Surrogate-model predictions

Formula & Theory & Remark & Ideal work of separation [J/m²] \\
\hline
hexagonal Co (10-11)/Na3As (0001) interface & ML-estimated r2SCAN+rVV10 & this method failed a lab check: work of separation & 1.3 \\